orthorhombic Ga5 Pt1 V6 (Immm); ML-r2SCAN meta-GGA; product of resistivity and mean free path: 21.8 ×10⁻¹⁶ Ω m²
CrNiRh (Imm2); ML-r2SCAN meta-GGA; product of resistivity and mean free path: 11.3 ×10⁻¹⁶ Ω m²
monoclinic Ir5 Mo1 V6 (C2/m); ML-r2SCAN meta-GGA; product of resistivity and mean free path: 15.4 ×10⁻¹⁶ Ω m²
tetragonal Pt1 Rh2 Sn1 (P4/mmm); ML-r2SCAN meta-GGA; product of resistivity and mean free path: 10.4 ×10⁻¹⁶ Ω m²
monoclinic Ag1 La3 Ni1 (C2/m); ML-r2SCAN meta-GGA; product of resistivity and mean free path: 27.1 ×10⁻¹⁶ Ω m²
orthorhombic B1 Cu1 Pt2 (Cmcm); ML-r2SCAN meta-GGA; product of resistivity and mean free path: 14.2 ×10⁻¹⁶ Ω m²
trigonal Au1 Cu5 Nb2 Pd6 Zr1 (P3m1); ML-r2SCAN meta-GGA; product of resistivity and mean free path: 17.4 ×10⁻¹⁶ Ω m²
tetragonal Ge3 Mn7 Na1 Si2 (I4/mcm); ML-r2SCAN meta-GGA; product of resistivity and mean free path: 31.1 ×10⁻¹⁶ Ω m²
orthorhombic Ca3 Pt5 (Pbam); ML-r2SCAN meta-GGA; product of resistivity and mean free path: 24.6 ×10⁻¹⁶ Ω m²
triclinic B12 Hf7 La1 Rh4 (P1); ML-r2SCAN meta-GGA; product of resistivity and mean free path: 27.8 ×10⁻¹⁶ Ω m²
tetragonal B2 Sb5 Zn1 (I4/mcm); ML-r2SCAN meta-GGA; product of resistivity and mean free path: 24.4 ×10⁻¹⁶ Ω m²
trigonal Co6 Rh4 Sn5 Ta4 Ti6 (P3); ML-r2SCAN meta-GGA; product of resistivity and mean free path: 75 ×10⁻¹⁶ Ω m²
NiZnPt2 (Cmmm); ML-r2SCAN meta-GGA; product of resistivity and mean free path: 8.5 ×10⁻¹⁶ Ω m²
monoclinic La3 N1 P1 (P21/m); ML-r²SCAN+rVV10; product of resistivity and mean free path: 57.0 ×10⁻¹⁶ Ω m²
tetragonal In5 Pd1 Sc4 (P4/mmm); ML-r2SCAN meta-GGA; product of resistivity and mean free path: 17.4 ×10⁻¹⁶ Ω m²
Hf4Ti8PdRu (P42/mcm); ML-r2SCAN meta-GGA; product of resistivity and mean free path: 16.4 ×10⁻¹⁶ Ω m²
hexagonal Au1 C2 Nb4 Sn1 (P-6m2); ML-r2SCAN meta-GGA; product of resistivity and mean free path: 15.7 ×10⁻¹⁶ Ω m²
MgZnGe (P63/mmc); ML-r2SCAN meta-GGA; product of resistivity and mean free path: 26.5 ×10⁻¹⁶ Ω m²
orthorhombic Ba1 O1 Sc3 (Cmcm); ML-r2SCAN meta-GGA; product of resistivity and mean free path: 33.6 ×10⁻¹⁶ Ω m²
tetragonal Ag3 Al2 Lu1 (I41md); ML-r2SCAN meta-GGA; product of resistivity and mean free path: 16.4 ×10⁻¹⁶ Ω m²
orthorhombic C1 O2 Ti2 (Cmmm); ML-r²SCAN+rVV10; product of resistivity and mean free path: 39.6 ×10⁻¹⁶ Ω m²
monoclinic Am1 O1 Pt1 Te2 (C2/m); ML-r2SCAN meta-GGA; product of resistivity and mean free path: 27.9 ×10⁻¹⁶ Ω m²
tetragonal Cu3 Ga1 O13 Rh2 S1 V2 (P4/mmm); ML-r2SCAN meta-GGA; product of resistivity and mean free path: 58.0 ×10⁻¹⁶ Ω m²
triclinic Au2 Ca11 Ga2 Pt8 Sr2 (P1); ML-r2SCAN meta-GGA; product of resistivity and mean free path: 34.7 ×10⁻¹⁶ Ω m²
tetragonal Au4 Ni2 Rh3 (I4/mmm); ML-r2SCAN meta-GGA; product of resistivity and mean free path: 9.9 ×10⁻¹⁶ Ω m²
tetragonal Mg1 Ta1 (P4/nmm); ML-r2SCAN meta-GGA; product of resistivity and mean free path: 12.8 ×10⁻¹⁶ Ω m²
BaAsF (Cmcm); ML-r²SCAN+rVV10; product of resistivity and mean free path: 33.1 ×10⁻¹⁶ Ω m²
cubic Cu1 V1 (Pm-3m); ML-r2SCAN meta-GGA; product of resistivity and mean free path: 10.1 ×10⁻¹⁶ Ω m²
monoclinic B1 Bi3 Sr2 (C2/c); ML-r²SCAN+rVV10; product of resistivity and mean free path: 41.7 ×10⁻¹⁶ Ω m²
YMgRh4Pu2 (P4/mmm); ML-r2SCAN meta-GGA; product of resistivity and mean free path: 25.0 ×10⁻¹⁶ Ω m²
orthorhombic As3 C3 V4 W2 (Cmcm); ML-r2SCAN meta-GGA; product of resistivity and mean free path: 16.3 ×10⁻¹⁶ Ω m²
monoclinic Bi2 O8 Pd1 W1 (P2/m); ML-r2SCAN meta-GGA; product of resistivity and mean free path: 80 ×10⁻¹⁶ Ω m²